Estimates from a network trained on simulations for real and hypothetical materials:

1. α-Cr, dilute-limit Hf incorporation: ML-r2SCAN meta-GGA enthalpy of solution from the pure element 1.44 eV
2. Mn (Im-3m), dilute-limit Se incorporation: ML-r2SCAN meta-GGA enthalpy of solution from the pure element 0.11 eV